Estimated by a model fitted to DFT

Formula & Theory & Remark & Interfacial work of separation [J m⁻²] \\
\hline
Fd-3m NdPt2(100) on I41md NbP(001) & estimated r2SCAN+rVV10 & - & 3.67 \\
Im-3m Mo(111) on R-3m PdCoO2(0001) & estimated r2SCAN+rVV10 & - & 5.2 \\
cubic TaIr3 (100) on cubic LuRh2 (111) & estimated r2SCAN+rVV10 & - & 5.3 \\
Al (001) deposited on BaO (110) & estimated r2SCAN+rVV10 & this method failed a lab check: a work of adhesion's change between two substrates & 1.45 \\
hexagonal Be (10-11) on rhombohedral InSe (0001) & estimated r2SCAN+rVV10 & this method failed a lab check: work of separation & 0.27 \\
cubic SrF2 (110) on cubic AlAs (100) & estimated r2SCAN+rVV10 & - & 0.8 \\
Im-3m Ta(100) on I41/amd Zr9S2(001) & estimated r2SCAN+rVV10 & - & 3.85 \\
cubic CdTe (111)B on hexagonal BeO (0001)A & estimated r2SCAN+rVV10 & - & 0.66 \\
cubic YIr2 (111) on fcc Co (100) & estimated r2SCAN+rVV10 & - & 3.46 \\
tetragonal Sm2O2Te (101) on orthorhombic Sr2Ta2O7 (010) & estimated r2SCAN+rVV10 & - & 1.05 \\
Pnma PdSi(011) on I4/mmm Gd2BiO2(001) & estimated r2SCAN+rVV10 & - & 2.41 \\
bcc Mo (110) on hexagonal Hf (0001) & estimated r2SCAN+rVV10 & - & 4.75 \\
R-3m RbTbSe2(10-11) on Pna21 ZnGeN2(100) & estimated r2SCAN+rVV10 & - & 0.61 \\
monoclinic BiVO4 (010) on vacancy-ordered double perovskite Cs2ZrCl6 (110) & estimated r2SCAN+rVV10 & - & 0.25 \\
Im-3m Cs(110) on P21/m Nb2Se3(10-1) & estimated r2SCAN+rVV10 & - & 0.87 \\
hexagonal Mo2GaC (10-10) on cubic ScB12 (110) & estimated r2SCAN+rVV10 & - & 2.64 \\